Estimated by a model fitted to DFT

| Compound | Symmetry | Case | Method | Remark | Result |
|---|---|---|---|---|---|
| cubic O<sub>3</sub>Y<sub>2</sub> | Ia-3 | substitutional beryllium impurity at the yttrium site adjacent to a substitutional hafnium impurity at the yttrium site | estimated HSE06 | - | pair binding energy for (Be<sub>Y</sub>-Hf<sub>Y</sub>)<sup>0</sup> formed from Be<sub>Y</sub><sup>-</sup> + Hf<sub>Y</sub><sup>+</sup> (positive = bound) 0.5 eV |
| Si2N2O | Cmc21 | Al on Si's site next to Y on Si's site | ML-predicted HSE06 | - | pair binding energy for Fermi level at the valence band maximum (positive = bound) 0.63 eV |
| alpha-Al<sub>2</sub>O<sub>3</sub> | R-3c | substitutional beryllium impurity at the aluminum site adjacent to a substitutional zinc impurity at the aluminum site | estimated HSE06 | - | pair binding energy for (Be<sub>Al</sub>-Zn<sub>Al</sub>)<sup>+</sup> formed from Be<sub>Al</sub><sup>+</sup> + Zn<sub>Al</sub><sup>0</sup> (positive = bound) 0.5 eV |
| SiC | F-43m | Fe migration by the vacancy mechanism, 3C, on Si's site, paired with a vacancy of Si, charge +3 | ML-HSE06 | - | migration barrier 5.63 eV |
| monoclinic GaInO<sub>4</sub>Zn | P2/m | substitutional sodium impurity at the gallium site adjacent to a substitutional tin impurity at the gallium site, ordered alloy phase | ML-HSE06 | - | pair binding energy for neutral defects (positive = bound) 2.77 eV |
| zincblende Si<sub>0.5</sub>Ge<sub>0.5</sub> | - | interstitial iron adjacent to interstitial hydrogen, ordered alloy phase | ML-HSE06 | shallow levels aren't counted | charge-state transition level (+/0) referenced to the VBM 0.12 eV |
| zincblende SeZn | - | substitutional tungsten impurity at the zinc site adjacent to interstitial oxygen | estimated HSE06 | - | pair binding energy for (W<sub>Zn</sub>-O<sub>i</sub>)<sup>0</sup> formed from W<sub>Zn</sub><sup>0</sup> + O<sub>i</sub><sup>0</sup> (positive = bound) 0.32 eV |
| wurtzite AlN | P63mc | In on Al's site next to Mg on Al's site | surrogate HSE06 | - | pair binding energy for neutral defects (positive = bound) 0 eV |
| hexagonal GaN | - | substitutional phosphorus impurity at the gallium site adjacent to interstitial chlorine | ML-estimated HSE06 | - | pair binding energy for (P<sub>Ga</sub>-Cl<sub>i</sub>)<sup>2+</sup> formed from P<sub>Ga</sub><sup>2+</sup> + Cl<sub>i</sub><sup>0</sup> (positive = bound) 0.46 eV |
| cubic Sc2O3 | Ia-3 | Be on Sc's site next to Si on Sc's site | ML-HSE06 | - | pair binding energy for (Be<sub>Sc</sub>-Si<sub>Sc</sub>)<sup>2-</sup> formed from Be<sub>Sc</sub><sup>-</sup> + Si<sub>Sc</sub><sup>-</sup> (positive = bound) 0.38 eV |
| anatase TiO2 | I41/amd | Mn on Ti's site next to Nb on Ti's site | surrogate HSE06 | - | pair binding energy for (Mn<sub>Ti</sub>-Nb<sub>Ti</sub>)<sup>0</sup> formed from Mn<sub>Ti</sub><sup>-</sup> + Nb<sub>Ti</sub><sup>+</sup> (positive = bound) 0.14 eV |
| zincblende InP | - | substitutional oxygen impurity at the phosphorus site adjacent to interstitial lithium | estimated HSE06 | - | pair binding energy for (O<sub>P</sub>-Li<sub>i</sub>)<sup>2+</sup> formed from O<sub>P</sub><sup>+</sup> + Li<sub>i</sub><sup>+</sup> (positive = bound) -0.16 eV |
| HfZrO4 | Pc | Ga on Hf's site next to interstitial Be, an ordered alloy | estimated HSE06 | shallow levels aren't counted | charge-state transition level (+/-) referenced to the VBM 4.54 eV |
| rhombohedral FOY | - | phosphorus diffusing interstitially, q=+1 | ML-predicted r2SCAN | - | migration barrier 1.24 eV |
| wurtzite OZn | P6<sub>3</sub>mc | substitutional aluminum impurity at the zinc site adjacent to interstitial nickel | ML-predicted HSE06 | shallow levels aren't counted | charge-state transition level (2+/+) referenced to the VBM 1.67 eV |
| o-HfO<sub>2</sub> | Pca2<sub>1</sub> | substitutional silver impurity at the hafnium site adjacent to interstitial lithium | ML-predicted HSE06 | - | pair binding energy for neutral defects (positive = bound) 5.5 eV |
| 2H-Se<sub>2</sub>W | P6<sub>3</sub>/mmc | vacancy on the selenium sublattice adjacent to interstitial lithium | ML-predicted HSE06 | - | pair binding energy for (V<sub>Se</sub>-Li<sub>i</sub>)<sup>0</sup> formed from V<sub>Se</sub><sup>-</sup> + Li<sub>i</sub><sup>+</sup> (positive = bound) 0.85 eV |
| fluorite-type CoSi<sub>2</sub> | - | vacancy-mediated manganese diffusion on the silicon sublattice | ML-r2SCAN | - | migration barrier 1.88 eV |
| monoclinic Ga<sub>2</sub>O<sub>3</sub> | - | substitutional molybdenum impurity at the gallium site adjacent to a substitutional phosphorus impurity at the gallium site | ML-HSE06 | - | pair binding energy for (Mo<sub>Ga</sub>-P<sub>Ga</sub>)<sup>3+</sup> formed from Mo<sub>Ga</sub><sup>+</sup> + P<sub>Ga</sub><sup>2+</sup> (positive = bound) -0.51 eV |
| diamond cubic Si | Fd-3m | Sn on Si's site next to interstitial Mn | surrogate HSE06 | - | pair binding energy for Fermi level at the conduction band minimum (positive = bound) 0.1 eV |
| BN | F-43m | Pd migration by the interstitial mechanism, zinc-blende, charge 0 | surrogate r2SCAN | - | migration barrier 1.31 eV |
| α-quartz O<sub>2</sub>Si | P3<sub>2</sub>21 | substitutional fluorine impurity at the oxygen site adjacent to interstitial oxygen | ML-estimated HSE06 | - | pair binding energy for (F<sub>O</sub>-O<sub>i</sub>)<sup>-</sup> formed from F<sub>O</sub><sup>+</sup> + O<sub>i</sub><sup>2-</sup> (positive = bound) 5.5 eV |
| zincblende AsB | - | hafnium diffusing interstitially, q=+3 | ML-HSE06 | - | migration barrier 2.57 eV |
| rhombohedral perovskite AlLaO<sub>3</sub> | - | substitutional carbon impurity at the aluminum site adjacent to a substitutional silicon impurity at the aluminum site | ML-HSE06 | - | pair binding energy for (C<sub>Al</sub>-Si<sub>Al</sub>)<sup>2-</sup> formed from C<sub>Al</sub><sup>2-</sup> + Si<sub>Al</sub><sup>+</sup> + e⁻ (positive = bound) 0.54 eV |
| cuprite Cu<sub>2</sub>O | - | germanium diffusing interstitially, q=+4 | ML-estimated r2SCAN | - | migration barrier 0.89 eV |
| fcc Ni | - | vacancy-mediated carbon diffusion on the nickel sublattice | ML-estimated r2SCAN | - | migration barrier 1.17 eV |
| zircon-type O<sub>4</sub>SiZr | - | gallium diffusing interstitially, q=+3 | ML-r2SCAN | - | migration barrier 0.36 eV |
| hexagonal La<sub>2</sub>O<sub>3</sub> | - | substitutional sodium impurity at the lanthanum site adjacent to interstitial lithium | ML-predicted HSE06 | - | pair binding energy for neutral defects (positive = bound) 4.37 eV |
| 2H-WS2 | P63/mmc | Si on W's site next to a vacancy of S | surrogate HSE06 | - | pair binding energy for Fermi level in the middle of the gap (positive = bound) 0.51 eV |
| zincblende AsGa | - | tantalum diffusing interstitially, q=+1 | surrogate r2SCAN | - | migration barrier 1.63 eV |
| CuAu-I ordered InGaAs2 | P-4m2 | Hf on In's site next to interstitial As, an ordered alloy | surrogate HSE06 | - | pair binding energy for Fermi level at the valence band maximum (positive = bound) -0.05 eV |
| rutile O<sub>2</sub>Sn | P4<sub>2</sub>/mnm | substitutional arsenic impurity at the tin site adjacent to a substitutional zinc impurity at the tin site | estimated HSE06 | shallow levels aren't counted | charge-state transition level (2+/+) referenced to the VBM 0.09 eV |